Q: What does ML-DFT (r2SCAN) give for Ca8O40SnTi15 (Cm, monoclinic)?
A: The bulk modulus is 130 GPa.